compound	symmetry	system	functional	remark	result
Ge2AlS4	P-1	-	ML-r²SCAN+rVV10	-	effective mass of electrons 0.60 m_e
P4_2/mnm MgF2(110) on top of Pnma Hg2Ge(001)	-	-	ML-r²SCAN+rVV10 with HSE06 band edges	-	valence band offset of MgF2 with respect to Hg2Ge -6.38 eV
CaCeAlSiO6	R3	(10-14) surface, from the bulk band edges	ML-hybrid DFT (HSE06)	-	ionization potential (IP) 5.90 eV
LaZr2Sn	Cmcm, No. 63	-	ML-DFT (r2SCAN)	-	shear elastic modulus 36.1 GPa
Ba2V4FeO13	P2_1/c, No. 14	-	ML-r²SCAN+U and HSE06	-	static relative permittivity 11.5
dicalcium germanide (Ca2Ge)	Pnma, No. 62	point defect Ge_i	ML-r²SCAN with HSE06 band edges	further charges may be stable	(-1/0) level relative to the valence band maximum 0.43 eV
amorphous silicon aluminum oxynitride (Si0.77Al0.23O0.665N0.813)	-	-	ML-DFT (r2SCAN)	a learned potential made the glass	static relative permittivity 7.40
C7H8BNO2	P2_12_12_1, No. 19	-	ML-r²SCAN+rVV10	-	effective mass of electrons 5.4 m_e